Learned estimates of DFT results for real and hypothetical materials:

[ML-r²SCAN with HSE06's shift] amorphous As23Ga71S6 (remark: a learned potential made the glass; this method failed a lab check): predicted Tauc gap = 0.86 eV
[ML-r²SCAN with HSE06's shift] NbLaHfOx glass (Nb:La:Hf = 52:25:23) (remark: a learned potential made the glass; this method failed a lab check): predicted Tauc gap = 4.45 eV